Machine-learning estimates, not calculations

Formula, Space group, Case, Functional, Remark, Result
monoclinic HfO2, P21/c, substitutional Y on the Hf site and a vacancy on the Hf sublattice side by side, ML-predicted HSE06, shallow levels aren't counted, transition level for 0/-1 relative to the VBM 1.11 eV
3C-SiC, -, Be on Si's site next to interstitial Li, ML-predicted HSE06, shallow levels aren't counted, E(0/-1) − E_VBM 0.56 eV
wurtzite GaN, -, interstitial K next to interstitial Mn, estimated HSE06, shallow levels aren't counted, +2/+1 level relative to the VBM 1.9 eV
alpha-Al2O3, R-3c, nearest-neighbor pair of an O_i interstitial and substitutional W on the Al sublattice, ML-HSE06, shallow levels aren't counted, ε(-3/-4) − E_V 7.88 eV